# Machine-learning estimates for possibly hypothetical materials (not calculations)

Crystal, Symmetry, Method, Result
InMoNbO6, P42nm, ML-r2SCAN+U, m_e* (∥ ab) 5 m0
samarium sesquitelluride, "Pccn, no. 56", ML-r2SCAN meta-GGA, minimum lattice contribution to the thermal conductivity 0.42 W/(m·K)